| Compound | Symmetry | Method | Formation enthalpy [eV/atom] |
|---|---|---|---|
| Mn$_2$CdSi$_3$ | I4$_1$md, No. 109 | ML-DFT-r2SCAN | 0.00 |
| Y2HfInMoAu4 | P4/mmm | ML-DFT-r2SCAN | -0.56 |
| Ta$_2$Nb$_3$Ni$_3$Se$_{13}$ | Cm, No. 8 | ML-optB86b-vdW | -0.73 |
| InGaS | P2$_1$/m, No. 11 | ML-DFT-r2SCAN | -0.44 |